Machine-learning estimates, not calculations

With estimated hybrid DFT (HSE06), we obtain for the (Ga_C + S_C) complex in cubic diamond (C) (remark: shallow levels aren't counted) a trap level E_t − E_v (0/-) of 4.48 eV.
Calculations on the (Ca_Hf + K_Hf) complex in ZrHfO4 in Pc (modeled as an ordered alloy) with ML-hybrid DFT (HSE06) (remark: shallow levels aren't counted) yield a trap level E_t − E_v (+/0) of 1.04 eV.
Calculations on Be on Hf's site next to interstitial O in monoclinic HfO2 in P21/c with surrogate hybrid DFT (HSE06) (remark: shallow levels aren't counted) yield a trap level E_t − E_v (-/2-) of 1.97 eV.
With ML-estimated hybrid DFT (HSE06), we obtain for the (Ni_i + O_i) complex in cubic Y2O3 in Ia-3 (remark: shallow levels aren't counted) a trap level E_t − E_v (0/-) of 2.66 eV.
With estimated hybrid DFT (HSE06), we obtain for interstitial Cu next to interstitial Na in diamond cubic Si in Fd-3m (remark: shallow levels aren't counted) a trap level E_t − E_v (2+/+) of 0.63 eV.
With ML-predicted hybrid DFT (HSE06), we obtain for W substituting for Zr paired with interstitial vanadium in monoclinic ZrO2 in P21/c (remark: shallow levels aren't counted) a trap level E_t − E_v (5+/4+) of 1.94 eV.
With ML-estimated hybrid DFT (HSE06), we obtain for the (Be_Al + Fe_Al) complex in alpha-Al2O3 (remark: shallow levels aren't counted) a trap level E_t − E_v (0/-) of 1.71 eV.
With ML-predicted hybrid DFT (HSE06), we obtain for the (As_i + Li_i) complex in ZB GaAs (remark: shallow levels aren't counted) a trap level E_t − E_v (2+/+) of 0.4 eV.
Calculations on the (Pt_C + H_i) complex in 4H-SiC with ML-hybrid DFT (HSE06) (remark: shallow levels aren't counted) yield a trap level E_t − E_v (0/-) of 2.07 eV.
Calculations on the (In_Ga + Na_Ga) complex in β-Ga2O3 in C2/m with ML-estimated hybrid DFT (HSE06) (remark: shallow levels aren't counted) yield a trap level E_t − E_v (+/0) of 0.62 eV.
Calculations on the (Fe_i + Li_i) complex in h-BN with estimated hybrid DFT (HSE06) (remark: shallow levels aren't counted) yield a trap level E_t − E_v (0/-) of 4.12 eV.
Calculations on Na on Ca's site next to Ta on Ca's site in CaF2 in Fm-3m with estimated hybrid DFT (HSE06) (remark: shallow levels aren't counted) yield a trap level E_t − E_v (0/-) of 8.31 eV.